| Compound | Symmetry | System | Functional | Remark | Result |
|---|---|---|---|---|---|
| RbNiF3 | Pm-3m | - | ML-r2SCAN+U | without LO-TO splitting | highest optical phonon frequency at Γ 398 cm^-1 |
| R-3m RbSmSe2(10-14)/R-3c Al2O3(11-23) | - | - | ML-r2SCAN+rVV10 with HSE06 band edges | 4f levels left out | valence-band offset (RbSmSe2 minus Al2O3) 2.51 eV |
| ScCo2NiMoPt | I-4m2 | (101) surface | ML-PBEsol | - | surface energy per unit area 2.52 J/m² |
| YCu2 on InGaP2(001) | - | - | ML-r2SCAN with HSE06 band edges | this method failed a lab check | ΦBn 0.51 eV |
| GePdS3 | C2/m, monoclinic | Sb at the Ge position (Sb_{Ge}) | ML-DD-RSH-CAM | further charges may be stable | transition level ε(0/+) measured from the VBM 1.80 eV |
| Hf7O32PoSr16 | P2/m, monoclinic | - | ML-r2SCAN | - | predicted E_gap 2.93 eV |
| La3NTe3 | P2_1/c, monoclinic | - | ML-r2SCAN and r2SCAN+rVV10 | - | high-frequency relative permittivity 8.3 |
| MgZnSeS | R3m | Li on Zn's site | ML-DD-RSH-CAM | further charges may be stable | transition level ε(-/0) measured from the VBM 0.65 eV |
| 4H-SiC(000-1) with a Ti overlayer | - | - | ML-r2SCAN | - | interface energy -1.45 J/m² |
| In5Rh3 | Cmcm, orthorhombic | (201) slab | ML-r2SCAN | - | surface energy per unit area 1.06 J/m² |
| CaLa12HfGa2O26 | Cm | - | ML-r2SCAN | - | effective mass of holes 5.7 m_0 |
| Ge28Sb25Te47 glass | - | - | ML-r2SCAN with HSE06's shift | a learned potential made the glass; this method failed a lab check | predicted Tauc gap 0.42 eV |
| C6H10S3 | P-1, triclinic | - | ML-r2SCAN+rVV10 | - | electron band mass 3.2 m_0 |
| β-Ga2O3(010) with a Hf3Si2 overlayer | - | - | ML-r2SCAN with HSE06 band edges | this method failed a lab check | ΦBn 0.12 eV |
| C2/c LiTa3O8(110)/Pa-3 SrN2O6(110) | - | - | ML-r2SCAN+rVV10 with HSE06 band edges | - | valence-band offset (LiTa3O8 minus SrN2O6) 0.58 eV |
| NbN(100)/monolayer WSi2N4 junction | - | - | ML-r2SCAN+rVV10 with HSE06 band edges | this method failed a lab check | ΦBn 0.07 eV |